The numbers that follow are not calculations or measurements: all are machine-learned estimates of what the specified method would give. Some random noise has been added.

As for one Zn atom in place of a host Mo atom and one Sr atom in place of a host Mo atom on neighbouring sites in 1L-MoSe₂, the neutral-state binding energy with ML-predicted DFT-HSE06 comes out at 0.8 eV.
The ML-predicted DFT-HSE06 data give the binding energy (neutral defects, energy cost of separating the pair) for vanadium on a lattice site complexed with a N interstitial in silicon as 2.4 eV.
The ML-predicted DFT-r2SCAN result for the interface segregation energy (lowest-energy interface site minus semiconductor bulk site) of Ge on the Si sublattice where YRh₂ meets Si(001) (remark: an idealized interface) is -0.3 eV.
In this work, the relaxed work of separation (impurity left on the energetically preferred surface) for ZrO2-terminated cubic perovskite-type BaZrO₃(001) coated with Ag(111), with 1/3 ML of C at the boundary (remark: this method failed a lab check: a work of adhesion's change between two substrates) at the ML-predicted r2SCAN+rVV10 level is 0.7 J m-2.
The predicted interface segregation energy for the Cl interstitial at an interface site in the Pt₂Si/Si(111) stack (remark: an idealized interface), using ML-predicted DFT-r2SCAN, is -0.95 eV.
In the ML-predicted DFT-HSE06 description of the (Scᵢ + Be_Ge) complex in zinc-blende SiGe (F-43m, long-range-ordered alloy), the binding energy (positive if they attract) (between neutral defects) is about 2.3 eV.
We consider interstitial Ni complexed with S substituting for O in bixbyite In2O3, for which the ML-predicted DFT-HSE06 E_bind for neutral defects (positive means attraction) is about 0.59 eV.
Result for Mo substituting for Si next to C at an interstitial site in ZrSiO4 (I41/amd), ML-predicted DFT-HSE06 level, E_b for neutral defects (energy released on pairing): 2.39 eV.
